Estimates, from a fitted model

compound | ML-estimated lattice parameter c [nm]
Cr1 Pr12 [No. 139], 0.938
Re0.47Ta0.53 [No. 136], 0.536
Bi2 Hf6 Ni1 [No. 189], 0.3660
In1 Sn1 Tb1 [No. 194], 0.881
SmBiTeSeO [P4/nmm], 1.539
TlWF6 [R-3], 1.017
F1 La2 O4 Yb1 [No. 123], 1.139
GaMgFeO4 [R-3m], 1.328
Ti2TePb [P63/mmc], 0.751
Ba0.047Sr0.893Mn0.81Te1.17O6 [P312], 0.625
Mg0.95Cd0.05Te [No. 186], 1.042
P2InNF6O6 [P63mc], 1.205
Al4 Fe1 Ge2 Sc2 [No. 139], 1.856
Cs3 F6 Na3 O6 W2 [No. 148], 1.282
Tm0.94La0.06Co0.72Bi2.14 [P4/nmm], 0.957
Ni1 O3 Si1 [No. 167], 1.305
Al8 Ba1 Mn4 [No. 139], 0.548
Sr3Mo2TaO9 [P-3m1], 0.963
Br1 Ca2 Cu1 O2 [No. 166], 2.632
Ag2 H4 Sr1 [No. 139], 1.138
C1 Hf2 V1 [No. 194], 1.146
Gd1 Mn3 O8 Pb2 Sr2 [No. 123], 1.206
C2 Cd1 F6 O6 S2 [No. 148], 2.450
Ba0.75Sr0.25Fe2As2Sn0.015 [No. 139], 1.409
Fe1 O6 Sr4 [No. 167], 1.133
Tm0.2La0.8Ni2Ge2 [No. 139], 1.026
Ca3 Nd1 Pd2 [No. 191], 0.750
La1 O1 Ru1 S1 [No. 129], 1.003
CeCo1.78P0.6As1.4 [No. 139], 1.037
Be1 Ir5 Ni2 Sc2 [No. 127], 0.4547
InCu0.6Ag0.4Se2 [I-42d], 1.253
SmMn2Ge1.97Si0.03 [No. 139], 1.128